Machine-learning estimates.

| compound | space group | functional | resistivity at 300 K [μΩ cm] |
|---|---|---|---|
| Nb10Fe3Cu2Ni | C2/m | ML-r2SCAN | 106 |
| BaVC | Pm | ML-r2SCAN | 51 |
| Ti2Bi36W | P4mm | ML-r2SCAN | 119 |
| CuAl4 | I4/m | ML-r2SCAN | 4.17 |
| Nd2RhGe3 | Pmm2 | ML-r2SCAN | 59 |
| Ba2YMo3Rh6 | R-3 | ML-r2SCAN | 99 |
| Au6AlS2 | Cc | ML-PBEsol | 56 |
| ScHf4Fe5 | P4/mmm | ML-r2SCAN | 10.6 |
| CaAcCr14Ge5 | I-42m | ML-PBEsol | 169 |
| ZrIn2 | I41/amd | ML-r2SCAN | 23.8 |
| Ti6Nb2C7 | P4332 | ML-r2SCAN | 34.1 |
| Mg2Cu3Tl | P63/mmc | ML-r2SCAN | 10.8 |
| ScAlNi | Cmcm | ML-r2SCAN | 25.6 |
| Sc3Al6Ge2Ir3Rh3 | P-62m | ML-PBEsol | 35.1 |
| CsK8Cl | R3 | ML-PBEsol | 9.4 |
| Ir2As | Fm-3m | ML-PBEsol + SOC | 5.8 |